Calculated results with some random noise added

At the approximate DFT-HSE06 level, the Cu-Al pair (Cu_i–Al_Hf) in monoclinic HfO2 shows a binding energy (positive if they attract) (Al_Hf(-1) + Cu_i(-1) → Al_Hf–Cu_i(-2)) of 0.6 eV.